Approximate values: calculated results with some random noise added.

For reference, the approximate r2SCAN+rVV10 rigid work of separation for monolayer ZrS3 on Td-MoTe2 is 0.12 J/m2.
For substitutional In on the Si site at the GaP/Si(001) interface (at a coverage of 0.84 × 10¹⁴ atoms cm⁻²), the approximate r²SCAN interface segregation energy E_seg with respect to bulk Si is about -0.85 eV.
For the conduction band lineup (NiF2 measured from ZnS) for P42/mnm NiF2(110) on F-43m ZnS(110), the approximate r2SCAN+rVV10 with HSE06 band edges value is about 0.16 eV.
Approximate HSE06 puts the metastable donor level (0/+1) below E_c for the Si(Hf)–C(O) complex in polar orthorhombic hafnium dioxide (Pca21, No. 29) at about 2.51 eV.
Applied to Vac(Ti)-mediated W(Ti) diffusion in C54 titanium disilicide (remark: In r2SCAN the search met a form with two or more host atoms on other elements' sites, 1.3 eV under the path's top), approximate r²SCAN gives the energy of the highest saddle point for an impurity jump as about 4.72 eV.
